Estimates from a network trained on simulations for real and hypothetical materials (not first-principles results):

Calculations on LaIr2Al2 in I4/mmm, No. 139 with ML-r2SCAN yield an elastic tensor component C44 of 44.8 GPa.